Estimates from a network trained on simulations for possibly hypothetical materials (not simulated directly).

ML-DFT (r2SCAN) gives the (110) face of intermetallic Sc2RhGa in Fm-3m, No. 225 a r2SCAN-calculated adsorption energy E_ads for CO of -2.20 eV.

ML-RPBE predicts that the (103) surface of Y2Zr3C2N3 in I4/mmm has an E_ads(H) from RPBE of -0.37 eV.

ML-DFT (r2SCAN) gives the (0001) face of Ta2VC3 (tantalum vanadium carbide) in P-3m1, No. 164 a r²SCAN adsorption energy of H of -0.70 eV.

ML-RPBE predicts that the (10-12) surface of Mg2Ge in P-62c has an E_ads(O) from RPBE of -1.44 eV.

an ML model of the study of adsorption in HSE06+D4 (starting from r2SCAN's structures) gives the (10-11) face of niobium diboride in P6/mmm, No. 191 an E_ads(H) from HSE06+D4 of -0.36 eV.

an ML model of the study of adsorption in HSE06 (starting from r2SCAN's structures) gives the (001) face of Sc2TiO5 (scandium titanium oxide) in C2/m, No. 12 a ΔE_ads(OH) at the HSE06 level of 2.01 eV.

an ML model of the study of adsorption in HSE06 (starting from r2SCAN's structures) predicts that the (001) face of NaSnAsSe in C2/m, No. 12 has a HSE06 adsorption energy of H of 0.79 eV.

ML-RPBE gives the (10-10) face of intermetallic LaPd2Ga3 in P6/mmm, No. 191 an E_ads(O) from RPBE of -1.74 eV.

ML-RPBE predicts that the (001) face of intermetallic Ba4IrZn3 in Pmm2, No. 25 has an E_ads(H) from RPBE of -0.40 eV.

ML-DFT (r2SCAN) predicts that the (111) face of GdSi3 (gadolinium silicide) in Pm-3m, No. 221 has a r²SCAN adsorption energy of H of -0.04 eV.

an ML model of the study of adsorption in HSE06+D4 (starting from r2SCAN's structures) predicts that the (100) surface of TmHfN2 in I41/amd has an E_ads(H) from HSE06+D4 of -0.57 eV.

an ML model of the study of adsorption in HSE06+D4 (starting from r2SCAN's structures) predicts that the (100) face of YTmO3 (yttrium thulium oxide) in Pnma, No. 62 has an E_ads(F) from HSE06+D4 of -0.19 eV.

an ML model of the study of adsorption in HSE06+D4 (starting from r2SCAN's structures) predicts that the (001) face of Ba2CdN2 (barium cadmium nitride) in I4/mmm, No. 139 has an E_ads(O) from HSE06+D4 of 0.55 eV.

an ML model of the study of adsorption in HSE06 (starting from r2SCAN's structures) predicts that the (10-13) face of ThNbSi3 (thorium niobium silicide) in P63/mmc, No. 194 has a HSE06 adsorption energy of O of -1.96 eV.

an ML model of the study of adsorption in HSE06+D4 (starting from r2SCAN's structures) gives the (0001) face of Pd2PoTe in P-6m2, No. 187 an E_ads(S) from HSE06+D4 of 0.00 eV.

ML-RPBE predicts that the (0001) surface of Sr5Ga2Al3Sn in P-6m2 has a ΔE_ads(CO) at the RPBE level of -0.59 eV.

ML-DFT (r2SCAN) gives the (10-12) face of Ce2TiN3 (cerium titanium nitride) in P-3m1, No. 164 a r²SCAN adsorption energy of N of -0.70 eV.

an ML model of the study of adsorption in HSE06 (starting from r2SCAN's structures) predicts that the (20-1) surface of BeTi6As4 in C2/m has a HSE06 adsorption energy of O of -2.63 eV.

ML-BEEF-vdW, on RPBE's structures predicts that the (01-12) face of LaZrSnPdPt in R3m, No. 160 has a BEEF-vdW hydrogen adsorption energy E_ads of -0.54 eV.

ML-RPBE gives the (010) face of barium indate in Pbam, No. 55 an E_ads(O) from RPBE of 2.25 eV.

ML-DFT (r2SCAN) predicts that the (001) face of intermetallic Gd2Ni2Nb in Immm, No. 71 has a r²SCAN adsorption energy of S of -3.36 eV.

an ML model of the study of adsorption in HSE06+D4 (starting from r2SCAN's structures) predicts that the (110) surface of YCoSn2 in Immm has an E_ads(O) from HSE06+D4 of -1.34 eV.

ML-BEEF-vdW, on RPBE's structures gives the (201) surface of Ir7As4S4 in C2/m an OOH adsorption energy (BEEF-vdW) of 3.52 eV.

an ML model of the study of adsorption in HSE06+D4 (starting from r2SCAN+rVV10's structures) gives the (001) face of intermetallic Mn3Zn2Ga2 in C2/m, No. 12 an E_ads(O) from HSE06+D4 of -0.10 eV.

ML-RPBE gives the (110) face of SiGe3O8 in Immm, No. 71 an E_ads(H) from RPBE of 0.16 eV.

ML-DFT (r2SCAN) predicts that the (301) face of Fe3ZnC (iron zinc carbide) in Pmmm, No. 47 has a r2SCAN-calculated adsorption energy E_ads for H2O of -0.70 eV.

ML-DFT (r2SCAN) gives the (101) face of intermetallic PdAg2Zn in P4/mmm, No. 123 a r2SCAN-calculated adsorption energy E_ads for H2O of -0.37 eV.

an ML model of the study of adsorption in HSE06+D4 (starting from r2SCAN+rVV10's structures) predicts that the (20-21) face of RbKAg2Po2 in P-3m1, No. 164 has an E_ads(O) from HSE06+D4 of 1.91 eV.

ML-RPBE predicts that the (001) surface of BaPd2SbP in I4/mmm has an E_ads(H) from RPBE of 0.08 eV.

ML-BEEF-vdW, on RPBE's structures gives the (001) face of intermetallic Sc2CoIr in P4/mmm, No. 123 an OOH adsorption energy (BEEF-vdW) of 1.78 eV.

ML-DFT (r2SCAN) gives the (100) face of AgBiO2 (silver bismuth oxide) in Pna21, No. 33 a r²SCAN adsorption energy of H of 0.12 eV.

ML-RPBE gives the (111) surface of Mg2ZrPt3 in P4/mmm an E_ads(S) from RPBE of -2.01 eV.